These calculated values have been blurred a little, so none is exact.

The metastable donor ionization energy (1+/0) that approximate DFT-HSE06 assigns to Al on Sn's site next to Ga on Sn's site in rutile SnO2 (P42/mnm) (remark: the host may rearrange around Al_Sn–Ga_Sn(+1); a lower state of Al_Sn–Ga_Sn(+1) may be missing; the host may rearrange around Al_Sn–Ga_Sn(0)) is 2.23 eV.
When a Hf_Si-Liᵢ pair in low quartz (silica) is treated with approximate DFT-HSE06, the metastable donor ionization energy (1+/0) is about 1.5 eV.
For a Mg_Hf-Ta_Hf pair in baddeleyite-type hafnium oxide (remark: the host may rearrange around Mg_Hf–Ta_Hf(+1)), the approximate DFT-HSE06 metastable donor ionization energy (1+/0) is about 4.11 eV.
Approximate DFT-HSE06 | a N_O-N_O pair in hafnon (hafnium silicate) | metastable (1−/2−) level's depth below the conduction band minimum | about 4.18 eV
The metastable (4+/3+) level's depth below the conduction band minimum obtained with approximate DFT-HSE06 for a vacancy of O next to a vacancy of O in alpha-Al2O3 (R-3c) is 4.8 eV.
The approximate DFT-HSE06 metastable (5+/4+) level's depth below the conduction band minimum for a N_O-V_O pair in hexagonal lanthanum oxide (P3̄m1) (remark: a level of N_O–v_O may be missing) is about 3.98 eV.
